ML estimates for possibly hypothetical materials (not calculations).

We ran ML-r2SCAN+rVV10 on amorphous As$_{14}$Ge$_{17}$Sb$_{39}$Se$_{30}$ (remark: a learned potential made the glass) and found that its gravimetric density is 5.37 g/cm^3.
We ran ML-HSE on Mg2Ti4CoPbO12 [P42/nmc, No. 137] and found that its formation energy is -2.71 eV atom⁻¹.
We ran ML-r²SCAN on amorphous Ge35In30Se30Te5 (remark: a learned potential made the glass) and found that its static dielectric constant ε$_{0}$ is 27.5.
When amorphous La$_{4}$Sb$_{18}$Se$_{36}$Te$_{42}$ is calculated with ML-r2SCAN with HSE06's shift (remark: a learned potential made the glass; this method failed a lab check), the predicted Tauc-plot optical bandgap is 0.77 eV.
We ran ML-HSE on trigonal Mg$_{6}$As$_{3}$P [P$\bar{3}$m1] and found that its electronic dielectric constant is 8.4.
We ran ML-r²SCAN on the (001) surface of YMg6Ti [P4/mmm] and found that its E$_{vac}$ − E$_{F}$ is 3.39 eV.
When Mg(0001) on Ga2O3(010) (β-gallia structure) is calculated with ML-r2SCAN+rVV10 with HSE06 band edges, the electron barrier height is 0.34 eV.
We ran ML-r²SCAN on orthorhombic Sm$_{2}$Ti$_{3}$AlSe$_{4}$S [Cmcm] and found that its shear modulus μ is 53 GPa.
When amorphous Al$_{0.51}$Ga$_{0.31}$Y$_{0.18}$O$_{x}$N$_{y}$ (N/(N+O) = 0.18) is calculated with ML-r²SCAN (remark: a learned potential made the glass), the energy of formation (E$_{form}$) is -2.61 eV atom⁻¹.
When monoclinic Cu$_{7}$Ge$_{9}$Sb$_{7}$Te$_{29}$S$_{3}$ [P2$_{1}$] is calculated with ML-r²SCAN, the r2SCAN electronic dielectric constant is 17.2.
When orthorhombic Mn$_{8}$ZnCuSe$_{16}$ [Cmmm] is calculated with ML-r²SCAN, the compression modulus is 55 GPa.
We ran ML-HSE on monoclinic BaNiCrF$_{7}$ [P2$_{1}$/c] and found that its predicted VBM–CBM gap is 5.55 eV.